bilayer TaTe4I
functional: ML-r2SCAN+rVV10
remark: this method failed a lab check
W_sep: 0.289 J/m^2